ML-DFT (r2SCAN) gives an isolated La solute atom in Mo [I-43m] a heat of solution from its element of 3.6 eV.

ML-DFT (r2SCAN) gives an isolated Sb solute atom in omega-Ti a heat of solution from its element of -1.3 eV.

ML-r2SCAN+rVV10 predicts that an isolated Pd solute atom in Sb [R-3m] has a heat of solution from its element of 0.1 eV.

ML-DFT (r2SCAN) gives an isolated As solute atom in face-centered cubic Al a heat of solution from its element of 0.8 eV.

ML-r2SCAN+rVV10 gives a dilute Ni solute in Ru [P63/mmc] a heat of solution from its element of 0.6 eV.

ML-DFT (r2SCAN) gives a dilute Hf solute in Ge [I41/amd] a heat of solution from its element of 0.3 eV.

ML-r2SCAN+rVV10 predicts that a dilute Tl solute in Bi [R-3m] has a heat of solution from its element of 0.3 eV.